Source of all values: a machine-learned model estimating the named method's output, not calculations or measurements. Some random noise has been added.

The short answer is that the ML-r2SCAN relaxed work of separation (impurity left on the energetically preferred surface) for the interface between Zn(0001) and orthorhombic perovskite-type LaScO3(100) containing B at 4.4 atoms per nm² (remark: not checked against measurements) is 1.08 J/m2.
System: Li at a site normally held by Cu adjacent to one Bi atom in place of a host O atom in Cu2O (Pn-3m); functional: ML-HSE06; defect-pair binding energy (all species neutral, positive for attraction): -0.4 eV.
When the Mo3Ga (relaxed from COD 4003990)/Si(001) interface with B occupying one Si site (remark: an idealized interface) is treated with ML-r2SCAN, the interfacial dopant segregation energy is -0.9 eV.
The ML-r2SCAN+rVV10 work of separation for NiAl(110) on anti-rutile-type Ti2N(110) with H at a coverage of 1/4 ML trapped beneath the film (remark: this method has passed no lab check, and failed one on pairs that react) is 2.0 J/m2.
For H on the S sublattice adjacent to a single Ti adatom in monolayer MoS2, we find the ML-HSE06 complex binding energy (sum of the two neutral formation energies minus that of the neutral pair) to be about 2.39 eV.
